Estimates, from a fitted model

Columns: ML-estimated bandgap [eV]; ML-estimated linear expansion coefficient [ppm/°C]; ML-estimated formation enthalpy [eV/atom]
Sr3PrRhO6: 2.3 12 -2.80
CsVP2O8: 2.3 16 -2.49
EuP₃H₉ClO₁₃: 4.1 17 -1.90
Na₁₀Zn₄Si₄S₁₇: 3.7 21 -1.20
Ag₂BeSnS₄: 2.3 6.9 -0.52
PbTe₀.₅O₀.₀₇Se₀.₂₈S₀.₁₅: 0.40 20 -0.44
Mg₀.₀₈Ga₁.₉₂O₃: 5.1 6.5 -2.29
AsCdInS: 1.1 5.6 -0.51